Values estimated by a neural network for materials that may not exist

Calculations on the Li3PO4(110) (lithiophosphate type)–V(110) interface with ML-r2SCAN+rVV10 with HSE06 band edges yield an n-type SBH of 3.49 eV. With ML-r2SCAN+U, we obtain for Ba1 O8 P2 Pt1 [No. 166] (300 K) a phonon thermal conductivity of the isotopically pure crystal of 2.95 W/(m K). With ML-r2SCAN+rVV10, we obtain for a-Ge11Sb22Se67 (remark: a learned potential made the glass) a ΔE_form of -0.15 eV per atom. Calculations on the Li_Th + Th_Li antisite pair in Li5 Th1 [No. 191] (charge: 0) with ML-r2SCAN yield a site-exchange energy for two neighboring atoms of 0.83 eV. Calculations on a-HfSiO4 covered by Pt3Ag, interfacial oxygen 7 nm⁻² with ML-r2SCAN (remark: a learned potential made the glass) yield a work of separation with slabs frozen at the interface geometry of 1.39 J/m². With ML-r2SCAN+rVV10, quasi-harmonic to first order, we obtain for Al2 F14 Na2 Sr3 [No. 199] a direction-averaged linear expansion coefficient αL(300 K) computed with the r2SCAN functional of 19.6 ppm/K. Calculations on the LaScO3/LaAl0.5Sc0.5O3 heterojunction on a (001) SrTiO3 substrate with an ML model of a dielectric-dependent hybrid + SOC (remark: this method failed a lab check) yield a conduction band offset (LaAl0.5Sc0.5O3 relative to LaScO3) of 0.05 eV. Calculations on a-Ti0.41Hf0.33Zr0.15Al0.11O1.775N0.113 with ML-r2SCAN (remark: a learned potential made the glass) yield a static relative permittivity of 22.7. With ML-r2SCAN+rVV10 with HSE06 band edges, we obtain for R-3m BaSiF6(11-20) on 4H SiC(0001)A a valence band offset (BaSiF6 relative to SiC) of -5.49 eV. With ML-r2SCAN, we obtain for Dy2Hf2O7 [Pban] an orientation-averaged linear expansion coefficient α(300 K) of 9.1 ppm/K. With ML-r2SCAN, we obtain for the Ni2In3–BP(110) interface an interface energy of 1.80 J/m². With ML-r2SCAN, we obtain for the (031) surface of MoPt2 [Pmmn] an E_vac − EF of 5.18 eV. Calculations on the (0001) face of Fe1 Ga1 O6 Ru1 [No. 163] with ML-r2SCAN yield an E_vac − EF of 6.78 eV. With ML-r2SCAN+rVV10, we obtain for two-layer MgAu2S4 (remark: this method failed a lab check) an interfacial work of separation of 0.304 J/m². Calculations on the PbSnO3/NaNbO3 heterojunction on a (001) YInO3 substrate with an ML model of a dielectric-dependent hybrid + SOC (remark: this method failed a lab check) yield a valence band offset (PbSnO3 relative to NaNbO3) of 0.39 eV. Calculations on C16H28Cl2Pd [No. 2] with ML-r2SCAN+rVV10 yield a ΔEf of -0.17 eV per atom. Calculations on Ca1 Hf1 Mn2 O6 [No. 146] with ML-HSE06 yield an electronic contribution to the dielectric constant of 6.06. Calculations on amorphous Ge59Se41 with ML-r2SCAN+D3 (remark: a learned potential made the glass) yield an energy of formation per atom of -0.06 eV per atom. With ML-r2SCAN and r2SCAN+rVV10, we obtain for NaLiSb2Se4 [Imma] a static relative permittivity of 144. With ML-G0W0 with spin-orbit coupling, we obtain for Ag3 S4 Sb1 [No. 31] a predicted electronic band gap of 1.14 eV. With ML-r2SCAN with HSE06 band edges, we obtain for Ni on Ag's site in AgAlSeS [Cc] (in the growth that favours it most) (remark: further charges may be stable) a formation energy with the Fermi level at midgap of 0.69 eV. With ML-r2SCAN+U, we obtain for Co1 Cr1 Cu1 O4 [No. 91] (remark: without LO-TO splitting) a highest optical phonon frequency at Γ of 683 1/cm. Calculations on Nb4 O4 Si1 [No. 140] with ML-r2SCAN yield a ΔEf of -1.99 eV per atom. With ML-r2SCAN+rVV10, we obtain for Pm-3m MgAu(110) on C2/m Ga2O3(100) (remark: this method failed a lab check) a separation work of 0.97 J/m². Calculations on Pt8 Zr1 [No. 139] with ML-r2SCAN yield a plasma frequency ωp of 5.71 eV. Calculations on S5 V1 [No. 15] with ML-r2SCAN+rVV10 yield a ΔEf of -0.47 eV per atom. With ML-r2SCAN+rVV10 with HSE06 band edges, we obtain for ZrCoBi(100) covered by TmTl(100) (remark: this method failed a lab check; 4f levels left out) an n-type SBH of 0.38 eV. Calculations on Cu12 Mn15 Pt5 [No. 123] with ML-r2SCAN yield a bulk resistivity at room temperature of 21.2 μΩ-cm. With ML-r2SCAN+rVV10, we obtain for amorphous Se oxynitride with 27% N (remark: a learned potential made the glass) a modulus of elasticity in tension of 35.2 GPa. Calculations on Ce1 N2 Y1 [No. 166] with ML-r2SCAN yield a shear modulus μ of 98 GPa. With ML-r2SCAN, we obtain for K1 Li2 S4 Sb1 [No. 121] a high-frequency dielectric constant ε∞ (r2SCAN) of 4.09. With ML-r2SCAN+rVV10, we obtain for the V2C(110) (ζ-Fe2N type)–Os(0001) interface (remark: this method failed a lab check) an ideal work of separation (W_sep) of 4.94 J/m².